Approximate values: calculated results with some random noise added.

Within approximate r2SCAN+rVV10 with HSE06 band edges, the electron barrier from the lower sheet into the upper for PbFI on In2Se3-down comes to -0.18 eV.
System: a LaOCl/GaS van der Waals heterostructure; functional: approximate r2SCAN+rVV10 with HSE06 band edges; electron barrier from the lower sheet into the upper: 1.4 eV.
In the approximate r2SCAN+rVV10 with HSE06 band edges description of HfNI on SnS, the electron barrier from the lower sheet into the upper is about -0.68 eV.
The approximate r2SCAN+rVV10 with HSE06 band edges functional places the electron barrier from the lower sheet into the upper for a WTeS/HfSeS van der Waals heterostructure at 0.04 eV.
For a CaFI/MoS2 van der Waals heterostructure, the approximate r2SCAN+rVV10 with HSE06 band edges electron barrier from the lower sheet into the upper is about 2.42 eV.
The predicted electron barrier from the lower sheet into the upper for SnSe2 on In2Se3-oct, using approximate r2SCAN+rVV10 with HSE06 band edges, is about 0.26 eV.
In this work, the electron barrier from the lower sheet into the upper for a MoxW1−xSe2 (x = 0.75)/ZrNBr van der Waals heterostructure at the approximate r2SCAN+rVV10 with HSE06 band edges level is about 0.4 eV.
Approximate r2SCAN+rVV10 with HSE06 band edges | SnS2 on GeI2 | electron barrier from the lower sheet into the upper | about -1.09 eV
The table lists the approximate r2SCAN+rVV10 with HSE06 band edges electron barrier from the lower sheet into the upper for a SiH/GaSe van der Waals heterostructure as about 0.50 eV.
Note that the approximate r2SCAN+rVV10 with HSE06 band edges electron barrier from the lower sheet into the upper for a MoxW1−xTe2 (x = 0.5)/WSe2 van der Waals heterostructure is 0.0 eV.
When a PtSTe/GaSe van der Waals heterostructure is treated with approximate r2SCAN+rVV10 with HSE06 band edges, the electron barrier from the lower sheet into the upper is -0.5 eV.
With exchange and correlation described by approximate r2SCAN+rVV10 with HSE06 band edges, the electron barrier from the lower sheet into the upper for a Bi2Se3/InSe van der Waals heterostructure is about -1.26 eV.
At the approximate r2SCAN+rVV10 with HSE06 band edges level, the electron barrier from the lower sheet into the upper for a BiClTe/In2Se3-oct van der Waals heterostructure is 0.73 eV.
Approximate r2SCAN+rVV10 with HSE06 band edges | an In2Se3-tet/MoSi2N4 van der Waals heterostructure | electron barrier from the lower sheet into the upper | about -0.49 eV
